Estimates from a network trained on simulations for materials that may not exist:

With ML-r2SCAN, we obtain for Pd4Cu3Si (space group #123) a resistivity times mean free path along best axis of 11 ×10⁻¹⁶ Ω m².

Calculations on Ga5Sn2 (space group #15) with ML-r2SCAN yield a resistivity times mean free path along best axis of 10 ×10⁻¹⁶ Ω m².

Calculations on GaGeSnO6 (space group #102) with ML-r2SCAN+U yield a resistivity times mean free path along best axis of 41 ×10⁻¹⁶ Ω m².

With ML-r2SCAN+rVV10, we obtain for CaSc2N (space group #166) a resistivity times mean free path along best axis of 21 ×10⁻¹⁶ Ω m².

Calculations on NbPdRuPt (space group Pmmm) with ML-r2SCAN yield a resistivity times mean free path along best axis of 9 ×10⁻¹⁶ Ω m².

Calculations on Y3MnAl3Zn4Au9 (space group #26) with ML-r2SCAN yield a resistivity times mean free path along best axis of 13 ×10⁻¹⁶ Ω m².

With ML-r2SCAN, we obtain for Sr2Au4InGe3 (space group P-4m2) a resistivity times mean free path along best axis of 14 ×10⁻¹⁶ Ω m².

With ML-r2SCAN, we obtain for SrLa6Mg6B (space group #74) a resistivity times mean free path along best axis of 27 ×10⁻¹⁶ Ω m².